Rh(001) on Sc2O3(110) (bixbyite structure) / ML-r2SCAN+rVV10 with HSE06 band edges / electron barrier 2.64 eV
Mg(0001)/MgAl2O4(001) stack / ML-r2SCAN+rVV10 with HSE06 band edges / electron barrier 2.34 eV
NiAl(110)/B2O3(01−11) stack / ML-r2SCAN+rVV10 with HSE06 band edges / electron barrier 3.33 eV
Sn(100) on LaOCl(001) (matlockite structure) / ML-r2SCAN+rVV10 with HSE06 band edges / electron barrier 1.75 eV
Cu3Au(111)/Ca-terminated CaSnO3(010) stack / ML-r2SCAN+rVV10 with HSE06 band edges / electron barrier 0.89 eV
NiAl(110) on TiO2(110) (rutile structure) / ML-r2SCAN+rVV10 with HSE06 band edges / electron barrier 0.35 eV
Pd(111)/rutile-type GeO2(100) stack / ML-r2SCAN+rVV10 with HSE06 band edges / electron barrier 0.00 eV
Cd(0001) on CdF2(111) (fluorite structure) / ML-r2SCAN+rVV10 with HSE06 band edges / electron barrier 0.19 eV
Ag(111)/Mg-terminated KMgF3(001) stack / ML-r2SCAN+rVV10 with HSE06 band edges / electron barrier 4.71 eV
Tl(0001)/LaGaO3(100) stack / ML-r2SCAN+rVV10 with HSE06 band edges / electron barrier 1.73 eV
Cr(110)/BeO(10−10) stack / ML-r2SCAN+rVV10 with HSE06 band edges / electron barrier 4.99 eV
Mo(110) on HfSiO4(101) (zircon structure) / ML-r2SCAN+rVV10 with HSE06 band edges / electron barrier 2.97 eV
Ir(001)/Si2N2O(010) stack / ML-r2SCAN+rVV10 with HSE06 band edges / electron barrier 4.46 eV
Ir(001)/YOF(0001) stack / ML-r2SCAN+rVV10 with HSE06 band edges / electron barrier 4.03 eV
Cu(001) on SrSnO3(001) (orthorhombic perovskite structure) / ML-r2SCAN+rVV10 with HSE06 band edges / electron barrier 0.34 eV
Pd(001)/diamond-type C(110) stack / ML-r2SCAN+rVV10 with HSE06 band edges / electron barrier 4.02 eV